Surrogate-model predictions

Within estimated r²SCAN+rVV10, BAsO4(100) (I-4)/NiO(100) (Fm-3m) is found to have an interfacial work of separation of 0.77 J m⁻². Within estimated r²SCAN+rVV10, VRh3(110) (Pm-3m)/CdS(110) (F-43m) (remark: this method failed a lab check: work of separation) is found to have an interfacial work of separation of 2.04 J m⁻². Ta(110) (Im-3m)/CuScO2(10-10) (P63/mmc) was studied in estimated r²SCAN+rVV10 (remark: this method failed a lab check: work of separation), where its interfacial work of separation equals 2.17 J m⁻². Within estimated r²SCAN+rVV10, CoSb3(110) (Im-3)/InGaSb2(100) (P-4m2) [zincblende (110)] is found to have an interfacial work of separation of 1.27 J m⁻². Within estimated r²SCAN+rVV10, HfH2(101) (I4/mmm)/AlSb(110) (F-43m) (remark: this method failed a lab check: work of separation) is found to have an interfacial work of separation of 1.26 J m⁻². Within estimated r²SCAN+rVV10, B6P(10-11) (R-3m)/Ba3MgNb2O9(01-11) (P-3m1) is found to have an interfacial work of separation of 1.53 J m⁻². Within estimated r²SCAN+rVV10, BaMg2Sb2(0001) (P-3m1)/YOF(0001) (R-3m) is found to have an interfacial work of separation of 0.42 J m⁻². BaBr2(001) (Pnma)/RuGa2(001) (Fddd) was studied in estimated r²SCAN+rVV10, where its interfacial work of separation equals 0.79 J m⁻².